Machine-learning estimates, not calculations

## Y3Ge4(001) on top of PtGe(001)
ML-predicted r2SCAN+rVV10 results
work of interfacial separation: 2.08 J/m2

## ThRh3(100) on top of Sn(110)
ML-predicted r2SCAN+rVV10 results
work of interfacial separation: 3.91 J/m2

## RbDyS2(11-20) on top of BaSnF6(01-12)
ML-predicted r2SCAN+rVV10 results
work of interfacial separation: 0.78 J/m2

## α-W(100) on top of RbN3(001)
ML-predicted r2SCAN+rVV10 results
remark: this method failed a lab check: work of separation
work of interfacial separation: 1.83 J/m2

## Fd-3m PrMg2(100) on P4/mmm TiAl(001)
ML-predicted r2SCAN+rVV10 results
work of interfacial separation: 2.78 J/m2

## Pm-3m CoAl(111) on P63/mmc WSe2(0001)
ML-predicted r2SCAN+rVV10 results
remark: this method failed a lab check: work of separation
work of interfacial separation: 1.21 J/m2

## P63/mmc Ti2InN(0001) on R-3c Al2O3(0001)
ML-predicted r2SCAN+rVV10 results
remark: this method failed a lab check: work of separation
work of interfacial separation: 1.67 J/m2

## Cmcm YSi(111) on P42/mnm NiF2(110)
ML-predicted r2SCAN+rVV10 results
remark: this method failed a lab check: work of separation
work of interfacial separation: 1.02 J/m2

## MoP(0001) on top of CoSi(111)
ML-predicted r2SCAN+rVV10 results
work of interfacial separation: 4.76 J/m2

## Ce(111) on top of MgWO4(−111)
ML-predicted r2SCAN+rVV10 results
remark: this method failed a lab check: a work of adhesion's change between two substrates
work of separation (WoS): 2.37 J/m2

## CuPN2(101) on top of NaF(100)
ML-predicted r2SCAN+rVV10 results
work of interfacial separation: 0.55 J/m2

## ZrNi3(10-11) on top of hexagonal GaN(10-10)
ML-predicted r2SCAN+rVV10 results
remark: this method failed a lab check: work of separation
work of interfacial separation: 2.78 J/m2